# Estimates from a network trained on simulations for real and hypothetical materials

Calculations on RuMg4Pt5 (No. 123) with ML-DFT (r2SCAN) yield a minimum plasma frequency of 4.4 eV. Calculations on AlCu3As2 (No. 123) with ML-DFT (r2SCAN) yield a minimum plasma frequency of 4.5 eV. With ML-r2SCAN+rVV10, we obtain for Pd3S8 (No. 148) a minimum plasma frequency of 3.3 eV. With ML-DFT (r2SCAN), we obtain for Cu4AuZn5 (No. 162) a minimum plasma frequency of 8.4 eV.